# A fitted model's guesses for materials that may not exist

* C (P6₃/mmc, No. 194), Cu at infinite dilution: ML-r2SCAN+rVV10 solution enthalpy referenced to the pure solute element 6.87 eV
* CuSO3 (Pnma), (001) surface, from the bulk band edges: ML-HSE ionization energy 7.26 eV
* TiH₂ (101) (I4/mmm)/AlN (101̄0) (P6₃mc) interface: ML-r2SCAN+rVV10 with HSE06 band edges (remark: this method failed a lab check) Schottky barrier height for electrons 2.54 eV
* I4/m Ti5Te4(100) on Immm Rb2PtS2(011), fit 2: ML-r2SCAN+rVV10 (remark: this method failed a lab check) work per unit area to separate the interface into two free surfaces 0.25 J/m²
* junction between β-Al₁.₅In₀.₂₅Ga₀.₂₅O₃ and β-Ga₁.₅In₀.₅O₃, coherently strained to (010)-oriented β-Al₀.₇₅In₀.₅Ga₀.₇₅O₃: an ML model of a dielectric-dependent hybrid with spin–orbit coupling (remark: this method failed a lab check) electron barrier from β-Al₁.₅In₀.₂₅Ga₀.₂₅O₃ into β-In₀.₅Ga₁.₅O₃ -1.34 eV
* Cs₂CdGe₄ (F4̄3m, No. 216): ML-r²SCAN static dielectric constant ε0 15.7
* Bi₃SbSe₆ (R3̄m, No. 166), T/K = 300: ML-r2SCAN+rVV10 phonon thermal conductivity of the isotopically pure crystal 1.38 W/mK
* a-ZrO₂/crystalline Lu interface: ML-r²SCAN (remark: a learned potential made the glass; this method failed a lab check) effective metal work function 3.53 eV